ZrZn2O4 (Pbam); ML-r²SCAN, quasi-harmonic to first order; mean linear thermal expansion coefficient at room temperature from r2SCAN 10.4 ×10⁻⁶ K⁻¹
Th4Ca3SrO12 (Pm); ML-r²SCAN, quasi-harmonic to first order; mean linear thermal expansion coefficient at room temperature from r2SCAN 10.0 ×10⁻⁶ K⁻¹
NiCrGd4Ba2O11 (P3m1); ML-r²SCAN, quasi-harmonic to first order; mean linear thermal expansion coefficient at room temperature from r2SCAN 10.6 ×10⁻⁶ K⁻¹
Pt3Cu13 (Amm2); ML-r²SCAN, quasi-harmonic to first order; mean linear thermal expansion coefficient at room temperature from r2SCAN 13.3 ×10⁻⁶ K⁻¹
Zn2SrP2 (P-3m1); ML-r²SCAN, quasi-harmonic to first order; mean linear thermal expansion coefficient at room temperature from r2SCAN 13.0 ×10⁻⁶ K⁻¹
Co21Fe2Hf2B10 (I-4); ML-r2SCAN; orientation-averaged linear expansion coefficient α(300 K) 8.9 ×10⁻⁶ K⁻¹
TcThCaC2 (Pmna); ML-r²SCAN+rVV10; orientation-averaged linear expansion coefficient α(300 K) 6.9 ×10⁻⁶ K⁻¹
BiLaO2I2 (P4mm); ML-r²SCAN, quasi-harmonic to first order; mean linear thermal expansion coefficient at room temperature from r2SCAN 16.9 ×10⁻⁶ K⁻¹